Estimated by a model fitted to DFT

Pm-3m MgAg(100) with a P63/mmc Zn(0001) overlayer by estimated r²SCAN+rVV10 => work of separation W_sep 1.6 J/m2
P42/mnm MgF2(100) with an I-42d CuInTe2(001) overlayer by estimated r²SCAN+rVV10 => work of separation W_sep 0.3 J/m2
Fm-3m K2O(111) with a Fddd TiGe2(010) overlayer by estimated r²SCAN+rVV10 (remark: this method failed a lab check: work of separation) => work of separation W_sep 0.5 J/m2
Pmc21 ScAlN2(010) [wurtzite (10-10)] on Aea2 Si2CN4(100) by estimated r²SCAN+rVV10 => work of separation W_sep 2.2 J/m2
Fm-3m MgO(100) with a Fdd2 Sr3As4(110) overlayer by estimated r²SCAN+rVV10 => work of separation W_sep 0.5 J/m2
Fm-3m CrN(100) with a Fm-3m LaBi(100) overlayer by estimated r²SCAN+rVV10 (remark: this method failed a lab check: work of separation) => work of separation W_sep 1 J/m2
P212121 ZnO2H2(101) with a P-31m CdAs2O6(10-10) overlayer by estimated r²SCAN+rVV10 => work of separation W_sep 1 J/m2
I4/mmm Rb2CaH4(001) with a Cmcm Pd3S(001) overlayer by estimated r²SCAN+rVV10 (remark: this method failed a lab check: work of separation) => work of separation W_sep 1.4 J/m2